cubic carborundum (SiC) (space group F-43m), substitutional phosphorus on the silicon site (P(Si)) by an ML model of the study of a defect (r2SCAN, against HSE06's band edges, with one trapped carrier's self-interaction removed) (remark: further charges may be stable) -> defect's formation energy in mid-gap, under the growth that favours it -0.39 eV
monoclinic KTl3(SeO3)2 (space group C2/m), substitutional nitrogen on the oxygen site (N(O)) by an ML model of the study of a defect (r2SCAN, against HSE06's band edges, with one trapped carrier's self-interaction removed) (remark: further charges may be stable) -> defect's formation energy in mid-gap, under the growth that favours it 3.40 eV
orthorhombic Ga2GeS4 (space group Pnma), sulfur-on-germanium antisite defect (S(Ge)), at the allowed chemical potentials that minimize its formation energy by ML-r2SCAN with HSE06 band edges (remark: further charges may be stable) -> formation energy with Fermi level in mid gap 1.95 eV
Ga7AlP8 (space group F-43m), Zn on Al's site by an ML model of the study of a defect (r2SCAN, against HSE06's band edges) (remark: further charges may be stable) -> defect's formation energy in mid-gap, under the growth that favours it -0.14 eV
tetragonal CuInSiS4 (space group I-4), substitutional vanadium on the indium site, at the allowed chemical potentials that minimize its formation energy by ML-r2SCAN with HSE06 band edges (remark: further charges may be stable) -> formation energy with Fermi level in mid gap 0.70 eV
MgZnS2 (space group Pna21), F on S's site by an ML model of the study of a defect (r2SCAN, against HSE06's band edges) (remark: further charges may be stable) -> defect's formation energy in mid-gap, under the growth that favours it 1.13 eV
tetragonal Li8N2Se (space group I41md), substitutional gold on the lithium site (Au(Li)), at the allowed chemical potentials that minimize its formation energy by ML-r2SCAN with HSE06 band edges (remark: further charges may be stable) -> formation energy with Fermi level in mid gap 1.66 eV
monoclinic Sr3Al2As4 (space group C2/c), substitutional beryllium on the aluminum site (Be(Al)), at the allowed chemical potentials that minimize its formation energy by ML-r2SCAN+rVV10 with HSE06 band edges (remark: further charges may be stable) -> formation energy with Fermi level in mid gap 0.00 eV
triclinic ordered Sb2Se2.625S0.375 (space group P-1), interstitial lithium (Li(i)) by an ML model of the study of a defect (r2SCAN+rVV10, against HSE06's band edges) (remark: further charges may be stable) -> defect's formation energy in mid-gap, under the growth that favours it 0.41 eV
triclinic CaBi6As4O20 (space group P-1), substitutional lanthanum on the calcium site (La(Ca)), at the allowed chemical potentials that minimize its formation energy by ML-r2SCAN with HSE06 band edges (remark: further charges may be stable) -> formation energy with Fermi level in mid gap -0.31 eV
tetragonal Tl2CdGeSe4 (space group I-42m), cadmium-on-thallium antisite defect (Cd(Tl)), at the allowed chemical potentials that minimize its formation energy by ML-r2SCAN with HSE06 band edges (remark: further charges may be stable) -> formation energy with Fermi level in mid gap 0.67 eV
orthorhombic In2WO6 (space group P212121), oxygen self-interstitial (O(i)), at the allowed chemical potentials that minimize its formation energy by ML-r2SCAN with HSE06 band edges (remark: further charges may be stable) -> formation energy with Fermi level in mid gap 2.91 eV